Estimates from a network trained on simulations for possibly hypothetical materials.

[ML-DFT-r2SCAN] V3Re in contact with a-SiO2 (remark: a learned potential made the glass; this method failed a lab check): gate electrode EWF = 3.97 eV
[ML-DFT-r2SCAN] Ag5Pt (C2): estimated bandgap = 0.00 eV
[an ML model of the study of a defect (r2SCAN+rVV10, against HSE06's band edges)] MgZnTe2 (I-42d), interstitial H (remark: further charges may be stable): defect formation energy for a midgap Fermi level, minimized over the allowed atomic chemical potentials = 1.87 eV
[ML-r2SCAN+rVV10] trigonal Ag2F(10-10)/rhombohedral GaSe(0001) (remark: this method failed a lab check): work of interfacial separation = 0.51 J/m^2
[ML-DFT-r2SCAN] crystalline IrYC2 in contact with a-ZrO2 (remark: a learned potential made the glass; this method failed a lab check): gate electrode EWF = 3.80 eV
[ML-r2SCAN+rVV10] Cs3AgTe2 (R-3c), (01-15) surface, from the bulk band edges: valence band maximum below the vacuum level = 3.55 eV
[ML-r2SCAN+U] Sr5Ca9Zn10Te4O20 (I41/a): heat of formation = -2.40 eV per atom
[ML-DFT-r2SCAN] ZrV(PO4)2 (C2/m, #12): shear modulus = 57 GPa
[ML-DFT-r2SCAN] Co5SiSe8 (F-43m, #216): estimated bandgap = 0.00 eV
[ML-r2SCAN+rVV10] 85.7HfO2-14.3Ga2O3 glass (mol%) (remark: a learned potential made the glass): formation energy = -3.35 eV per atom
[ML-r2SCAN+rVV10 with HSE06 band edges] Fd-3m ScNi2(111) on P21/m PbTi3O7(001) (remark: this method failed a lab check): n-type barrier height = 0.47 eV
[ML-r2SCAN+rVV10] Ti16As5C12 (P63/mmc), (0001) surface: E_vac − E_F = 5.53 eV
[ML-DFT-r2SCAN] non-crystalline Fe75B20Mo5 (remark: a learned potential made the glass): gravimetric density = 7.54 g/cm³
[ML-DFT-r2SCAN] NbTcAl (P4/nmm, #129), (1 0 1) slab: surface energy = 2.61 J/m^2
[ML-HSE06 + SOC] In0.375Al0.625As0.5625P0.4375–In0.5Al0.5As0.875P0.125 heterointerface grown on InP(001) (remark: this method failed a lab check): conduction band offset (second layer relative to the first layer) = -0.15 eV
[ML-r2SCANh] Cd2Hg2TeSe2S (P-1, #2) (remark: without LO-TO splitting): highest Γ-point phonon frequency = 268 1/cm
[ML-PBEsol+U] Fe3O2F5 (P21/c): static k value = 12.7
[ML-DFT-HSE06] amorphous Al63Sn37 oxynitride with 40% N (remark: a learned potential made the glass): estimated band gap including tail states = 2.91 eV
[ML-r2SCAN with HSE06 band edges] ZrGa2 contact to AlN(000-1) (remark: this method failed a lab check): n-type barrier height = 2.39 eV
[ML-DFT-r2SCAN] Mg4CdS5 (I-4m2, #119), neutral S monovacancy, S-rich chemical potentials: energy of formation = 3.51 eV
[ML-DFT-r2SCAN] Lu5Si3 contact to InGaP2(110): interfacial energy = -0.75 J/m^2
[ML-DFT-r2SCAN] WMnC2 (Imm2, #44): estimated bandgap = 0.00 eV
[ML-DFT-r2SCAN] YHf7TaAl3 (P4mm, #99): bulk modulus = 106 GPa
[ML-DFT-HSE06] Ba8Hf3As4O24 (I4/mmm, #139), (1 1 0) slab, from the bulk band edges: valence band maximum below the vacuum level = 6.48 eV
[ML-DFT-HSE06] Li9NbV4S16 (P-43m): ε_∞ = 3.93
[ML-r2SCAN+rVV10] AuRu11O48 (P1, #1): CBM effective mass = 20.2 m0
[ML-DFT-HSE06] BeP2O6 (C2/c): ε_∞ = 2.44
[ML-DFT-r2SCAN] 72.7SnO2-13.9SiO2-7In2O3-6.4ZnO glass (mol%) (remark: a learned potential made the glass): static k value = 13.5
[ML-DFT-HSE06] Bi2TeCl (R-3m, #166): estimated bandgap = 0.00 eV
[ML-r2SCAN+rVV10] amorphous Al71Zr19B6La4 oxynitride with 46% N (remark: a learned potential made the glass): Young modulus = 162 GPa
[ML-r2SCAN with HSE06 band edges] In11O15N (P1, #1), O interstitial (remark: further charges may be stable): trap level E_t − E_v (0/-1) = 1.75 eV
[ML-DFT-HSE06] SrCO3·H2O (Ama2): estimated bandgap = 6.66 eV